Surrogate-model predictions

Calculations on the Cd_In substitutional defect and Lu occupying one In site on neighbouring sites in bixbyite In2O3 with ML-predicted HSE06 yield a E_B (neutral) of 0.12 eV.

Calculations on the Se_P-Cu_i pair in zinc-blende InP with ML-predicted HSE06 yield a neutral complex dissociation energy of -0.37 eV.

With ML-HSE06, we obtain for the nearest-neighbour pair of the La_Zr substitutional defect and a single Br atom replacing O in HfZrO4 in Pc (an ordered alloy) a pair binding energy (Br_O(+1) + La_Zr(-1) → Br_O–La_Zr(0)) of 0.46 eV.

With ML-estimated HSE06, we obtain for the Al_Si substitutional defect next to Ti on the C sublattice in 3C-SiC a defect-pair binding energy for Al_Si(-1) + Ti_C(0) → Al_Si–Ti_C(-1) of -0.09 eV.

With ML-HSE06, we obtain for an extra, interstitial C atom next to a Li interstitial in polar orthorhombic HfO2 in Pca21 an energy gain upon C_i(0) + Li_i(+1) → C_i–Li_i(+1) of 0.38 eV.

With ML-HSE06, we obtain for a substitutional Te dopant neighboring a vanadium interstitial in Si a binding energy E_b (n-type limit, E_F = E_c, positive if bound) of 0.98 eV.

Calculations on a complex of Be substituting for Si and substitutional Zr on the Si sublattice in α-quartz SiO2 with estimated HSE06 yield a binding energy for all-neutral constituents of 1.2 eV.

Calculations on P on O's site next to S on O's site in α-Al2O3 with estimated HSE06 yield a complex binding energy, P_O(+1) + S_O(0) → P_O–S_O(+1) of 1.37 eV.

Calculations on beryllium replacing a zinc atom paired with selenium on the oxygen site in crystalline InGaZnO4, with Ga and Zn ordered in rows with ML-predicted HSE06 yield a binding energy when E_F lies at the conduction band's bottom of 0.4 eV.

With estimated HSE06, we obtain for a missing O atom next to a Li interstitial in monoclinic ZrO2 a binding energy in the neutral charge state of 1.15 eV.

Calculations on C substituting for Ga paired with Mo substituting for Ga in β-Ga2O3 with surrogate HSE06 yield a binding energy in the neutral charge state of 0.35 eV.

With estimated HSE06, we obtain for a nearest-neighbor pair of interstitial oxygen and an extra, interstitial manganese atom in zinc-blende SiGe in F-43m (an ordered alloy) a pair binding energy for a Fermi level at mid-gap of 0.62 eV.

Calculations on the first-neighbour pair formed by the Y-on-B substitution and a single C atom replacing N in hexagonal BN with surrogate HSE06 yield an equilibrium binding energy at the valence band's top of 1.28 eV.

Calculations on F on N's site next to interstitial Ga in wurtzite GaN with ML-predicted HSE06 yield an association energy for F_N(+2) + Ga_i(+1) → F_N–Ga_i(+3) of 0.29 eV.

With ML-estimated HSE06, we obtain for F on O's site next to interstitial Ni in rutile TiO2 a binding energy of the complex formed via F_O(+1) + Ni_i(+1) → F_O–Ni_i(+2) of -0.04 eV.

With estimated HSE06, we obtain for Ba in place of one Mo atom next to Cl replacing a S atom in 2H-MoS2 a neutral complex dissociation energy of 1.71 eV.